1. amorphous Al2O3 with a Mg3Pb metal gate: ML-DFT (r2SCAN) (remark: a learned potential made the glass) unrelaxed interfacial separation energy per unit area 1.44 J/m^2
2. amorphous Al2O3 with a MnCo metal gate: ML-DFT (r2SCAN) (remark: a learned potential made the glass) unrelaxed interfacial separation energy per unit area 1.84 J/m^2
3. amorphous HfO2 with a Cr3Hf metal gate, with 7 interfacial O atoms per nm²: ML-DFT (r2SCAN) (remark: a learned potential made the glass) unrelaxed interfacial separation energy per unit area 3.26 J/m^2
4. amorphous ZrO2 with a crystalline Sc3MoN4 metal gate: ML-DFT (r2SCAN) (remark: a learned potential made the glass) unrelaxed interfacial separation energy per unit area 2.29 J/m^2
5. amorphous Al2O3 with a largely disordered Ni3Zr metal gate, with 7 interfacial O atoms per nm²: ML-DFT (r2SCAN) (remark: a learned potential made the glass) unrelaxed interfacial separation energy per unit area 2.99 J/m^2
6. amorphous ZrO2 with a crystalline MoAlC2 metal gate, with 4.5 interfacial O atoms per nm²: ML-DFT (r2SCAN) (remark: a learned potential made the glass) unrelaxed interfacial separation energy per unit area 3.61 J/m^2
7. amorphous ZrO2 with a CdRh metal gate, with 2 interfacial O atoms per nm²: ML-DFT (r2SCAN) (remark: a learned potential made the glass) unrelaxed interfacial separation energy per unit area 1.99 J/m^2
8. amorphous ZrO2 with an AgCu metal gate: ML-DFT (r2SCAN) (remark: a learned potential made the glass) unrelaxed interfacial separation energy per unit area 0.70 J/m^2